Estimates, from a fitted model

# ML-estimated highest optical phonon frequency [cm⁻¹]; ML-estimated heat of formation [eV/atom]; ML-estimated Debye temperature [kelvins]; ML-estimated hardness [HV]
ZnTl₄F₆ | 395 -1.9 170 131
HGdMo₂O₈ | 1415 -2.3 329 412
NdW₂S₉Ir | 471 -0.9 226 334
SrSbO3 | 692 -2.3 412 881
NiCaO₂ | 566 -2.2 529 693
Ga₃ZnKO₆ | 817 -2.1 395 685
SnTl₂MgAs₄ | 299 -0.16 209 268
BaRb₂P₂O₇ | 1107 -2.8 292 245